A fitted model's guesses for real and hypothetical materials (not simulated directly)

1. R-3m Sb(0001) on P-3m1 MgAl2C2(0001): ML-r²SCAN+rVV10 shortest distance across 2.9 Å